Machine-learning estimates, not calculations

ML-predicted r2SCAN+rVV10 predicts that Pm-3m ZrRh3(111) on I4/mcm Nb5Si3(101) has a work of separation W_sep of 4.68 J/m2.
ML-predicted r2SCAN+rVV10 predicts that cubic NbIr3(100)/hexagonal MoS2(0001) (remark: this method failed a lab check: work of separation) has a work of separation W_sep of 1.91 J/m2.
ML-predicted r2SCAN+rVV10 predicts that cubic CsHgF3(110)/cubic KCl(100) has a work of separation W_sep of 0.32 J/m2.
ML-predicted r2SCAN+rVV10 predicts that cubic HoRh(111)/orthorhombic YGe(001) has a work of separation W_sep of 2.74 J/m2.
ML-predicted r2SCAN+rVV10 gives Cmcm Fe3Al2Si4(001) on P63/mmc Tm(0001) a work of separation W_sep of 3.84 J/m2.
ML-predicted r2SCAN+rVV10 gives cubic LaB6(111)/orthorhombic K2SO4(100) (remark: this method failed a lab check: work of separation) a work of separation W_sep of 0.62 J/m2.
ML-predicted r2SCAN+rVV10 gives P63/mmc MoTe2(0001) on I4/mmm Ba2ZrO4(001) a work of separation W_sep of 0.37 J/m2.
ML-predicted r2SCAN+rVV10 gives Pm-3m VTc(110) on Pnna BiNbO4(100) (remark: this method failed a lab check: work of separation) a work of separation W_sep of 2.4 J/m2.